| crystal | method | remark | Schottky barrier height for electrons [eV] |
|---|---|---|---|
| orthorhombic AlGaN₂(010) [wurtzite (10-10)] covered by hexagonal Ru₂B₃(101̄0) | ML-r2SCAN+rVV10 with HSE06 band edges | this method failed a lab check | 1.9 |
| rhombohedral InGaZnO₄(112̄0) covered by tetragonal Ti₅Te₄(110) | ML-r2SCAN+rVV10 with HSE06 band edges | this method failed a lab check | -0.1 |
| grossite CaAl₄O₇(100) covered by hexagonal Be(0001) | ML-r2SCAN+rVV10 with HSE06 band edges | this method failed a lab check | 2.4 |
| cubic CeO₂(111) covered by hexagonal Co(101̄0) | ML-r2SCAN+rVV10 with HSE06 band edges | this method failed a lab check | 0.8 |
| orthorhombic As₂O₅(100) covered by cubic TiN(100) | ML-r2SCAN+rVV10 with HSE06 band edges | this method failed a lab check | 0.1 |
| P63/mmc Mg(0001) on R-3m Ge4As2Te7(0001) | ML-r2SCAN+rVV10 with HSE06 band edges | this method failed a lab check | 0.0 |
| orthorhombic Sr₃Sn₂O₇(100) covered by bcc Na(110) | ML-r2SCAN+rVV10 with HSE06 band edges | this method failed a lab check | 0.2 |
| Fm-3m Pd(100) on Pm-3m SrTiO3(110) | ML-r2SCAN+rVV10 with HSE06 band edges | this method failed a lab check | 0.5 |
| tetragonal AlGaAs₂(100) [zincblende (110)] covered by cubic PdCu₃(100) | ML-r2SCAN+rVV10 with HSE06 band edges | this method failed a lab check | 0.9 |
| monoclinic Al₂O₃(100) covered by hexagonal Ti₂AlC(0001) | ML-r2SCAN+rVV10 with HSE06 band edges | this method failed a lab check | 1.4 |
| R-3m PtCoO2(0001) on P63/mmc WSe2(0001) | ML-r2SCAN+rVV10 with HSE06 band edges | this method failed a lab check | 0.6 |
| Fd-3m ZrW2(100) on Cm InGa3N4(010) [wurtzite (11-20)] | ML-r2SCAN+rVV10 with HSE06 band edges | this method failed a lab check | 0.2 |
| orthorhombic PbCl₂(100) covered by cubic NdSe(100) | ML-r2SCAN+rVV10 with HSE06 band edges | this method failed a lab check; 4f levels left out | 0.5 |
| trigonal SiO₂(101̄0) covered by fcc Al(111) | ML-r2SCAN+rVV10 with HSE06 band edges | this method failed a lab check | 3.1 |
| I41md NbP(001) on P-31m CdAs2O6(10-11) | ML-r2SCAN+rVV10 with HSE06 band edges | this method failed a lab check | 0.3 |
| tetragonal AlGaAs₂(100) [zincblende (110)] covered by hexagonal Cr₂AlC(0001) | ML-r2SCAN+rVV10 with HSE06 band edges | this method failed a lab check | 0.6 |